ML-r²SCAN predicts that CaMnPtGe2 (space group I-4m2) has an unscreened Drude plasma frequency ħω_p of 2.80 eV.
ML-r²SCAN predicts that La2Mg2ZnSi2Ge2Pd3 (space group P3m1) has an unscreened Drude plasma frequency ħω_p of 4.23 eV.